# Surrogate-model predictions for materials that may not exist

InRbSe2 (space group C2/c, #15), (1 1 1) facet, from the bulk band edges by ML-r2SCAN+rVV10 => ionization potential 5.09 eV